Estimated by a model fitted to DFT

compound; theory; remark; work of separation [J/m²]
cubic Ca3BiN(110) deposited on orthorhombic ScAlN2(110) [wurtzite (10-10)]; ML-r2SCAN+rVV10; -; 1.56
P42/mnm IrO2(100) on Fm-3m YB12(110); ML-r2SCAN+rVV10; -; 4.37
hexagonal BaAg5(10-10) deposited on hexagonal WC(10-11); ML-r2SCAN+rVV10; -; 2.19
hexagonal Pt2Ge(10-11) deposited on tetragonal WB(001); ML-r2SCAN+rVV10; -; 3.11
Pm-3m TmAu(100) on I4/mmm Y2BiO2(101); ML-r2SCAN+rVV10; -; 2.07
tetragonal Mo2B(211) deposited on cubic SrTl(100); ML-r2SCAN+rVV10; -; 2.33
tetragonal SrS2(112) deposited on trigonal Te(10-10); ML-r2SCAN+rVV10; -; 0.51
orthorhombic SrHfO3(001) deposited on orthorhombic LaScO3(001); ML-r2SCAN+rVV10; -; 3.21
cubic MgPd(100) deposited on tetragonal AlInP2(112) [zincblende (110)]; ML-r2SCAN+rVV10; this method failed a lab check: work of separation; 2.3
R-3c Ni3C(10-14) on Fm-3m TaC(100); ML-r2SCAN+rVV10; -; 3.49
cubic Al(110) deposited on hexagonal AgCoO2(0001); ML-r2SCAN+rVV10; this method failed a lab check: work of separation; 3.46
RuAl(110) bonded to calcium hexaboride-structured LaB6(111); ML-r2SCAN+rVV10; this method has passed no lab check, and failed one on pairs that react; 2.6
Pm-3m SrHg(111) on Pm-3n Mo3Ga(110); ML-r2SCAN+rVV10; -; 2.49
R-3c GaBO3(10-11) on Pbam Ca2SnO4(101); ML-r2SCAN+rVV10; -; 1.1
hexagonal Zr5Al3C(0001) deposited on hexagonal CuI(10-10); ML-r2SCAN+rVV10; this method failed a lab check: work of separation; 1.76
trigonal NiTe2(0001) deposited on cubic ScSe(100); ML-r2SCAN+rVV10; -; 0.98
tetragonal Ti5Te4(100) deposited on orthorhombic ZrGe(001); ML-r2SCAN+rVV10; -; 0.93
rhombohedral RbLuS2(10-14) deposited on tetragonal CuInTe2(110); ML-r2SCAN+rVV10; -; 0.43
Al(111) on TiSi2(111) (C54 structure); ML-r2SCAN+rVV10; this method has passed no lab check, and failed one on pairs that react; 1.75
orthorhombic CsO(011) deposited on tetragonal PtS(001); ML-r2SCAN+rVV10; -; 0.41
rhombohedral PtCoO2(01-12) deposited on monoclinic NdSe2(100); ML-r2SCAN+rVV10; this method failed a lab check: work of separation; 1.3
hexagonal Ti3Se4(10-10) deposited on cubic Th(110); ML-r2SCAN+rVV10; -; 2.21
R-3m RbHoS2(0001) on P3121 BiPO4(0001); ML-r2SCAN+rVV10; -; 0.44
tetragonal SnO2(110) deposited on cubic ThO2(110); ML-r2SCAN+rVV10; -; 1.28
P6322 Ni3N(10-11) on P63/mmc TaS2(0001); ML-r2SCAN+rVV10; -; 2.39
F-43m ZnSe(110) on R-3m RbDyS2(0001); ML-r2SCAN+rVV10; -; 0.18
tetragonal V3S(110) deposited on hexagonal PrBr3(11-20); ML-r2SCAN+rVV10; this method failed a lab check: work of separation; 0.75
cubic Si(110) deposited on cubic Xe(111); ML-r2SCAN+rVV10; -; 0.18
Fm-3m Pt(110) on P4/mmm K2PdCl4(100); ML-r2SCAN+rVV10; this method failed a lab check: work of separation; 0.87
trigonal Ti3O(0001) deposited on orthorhombic Ag2SO4(001); ML-r2SCAN+rVV10; this method failed a lab check: work of separation; 3.24
Pm-3m NdCd(100) on Fd-3m MgCu2(110); ML-r2SCAN+rVV10; -; 2.48
tetragonal WSi2(001) deposited on tetragonal InGaSb2(001) [zincblende (100)]; ML-r2SCAN+rVV10; this method failed a lab check: work of separation; 1.59